* C12H17N3O2S (Pc): ML-r2SCAN+rVV10 pressure coefficient of the band gap dE_g/dP -81 meV/GPa
* BaCr2K2O8 (R-3m): ML-DFT-r2SCAN pressure coefficient of the band gap dE_g/dP -4 meV/GPa
* KTlRe2O8 (P1): ML-DFT-r2SCAN pressure coefficient of the band gap dE_g/dP -169 meV/GPa
* Mg3O8Ta2 (Cmce): ML-r2SCAN+U pressure coefficient of the band gap dE_g/dP 35 meV/GPa
* Ag2F32Mg3Pb3Sr7 (P1): ML-DFT-r2SCAN pressure coefficient of the band gap dE_g/dP -3 meV/GPa
* C10H10Br2Al2N2 (P-1): ML-r2SCAN+rVV10 pressure coefficient of the band gap dE_g/dP -124 meV/GPa
* Ga2Mg3O6 (P63/mmc): ML-r2SCAN+rVV10 pressure coefficient of the band gap dE_g/dP 28 meV/GPa
* Ca2OsH6 (Fm-3m): ML-DFT-r2SCAN pressure coefficient of the band gap dE_g/dP 18 meV/GPa
* Cs2F6Mn (Fm-3m): ML-r2SCAN+U pressure coefficient of the band gap dE_g/dP -25 meV/GPa
* Sr2NiIrO6 (P2): ML-r2SCAN+U pressure coefficient of the band gap dE_g/dP -4 meV/GPa
* CrGeS3Tl (P-1): ML-DFT-r2SCAN pressure coefficient of the band gap dE_g/dP -35 meV/GPa
* BaF5Mn (C2/m): ML-DFT-r2SCAN pressure coefficient of the band gap dE_g/dP -15 meV/GPa
* Al7N3O15Sn (P-1): ML-DFT-r2SCAN pressure coefficient of the band gap dE_g/dP 15 meV/GPa
* Ag3C6N6NaNi (P312): ML-DFT-r2SCAN pressure coefficient of the band gap dE_g/dP -153 meV/GPa
* CdInSbTe (Cc): ML-r2SCAN+rVV10 pressure coefficient of the band gap dE_g/dP 99 meV/GPa
* BiKP2S7 (P21/c): ML-r2SCAN+rVV10 pressure coefficient of the band gap dE_g/dP -16 meV/GPa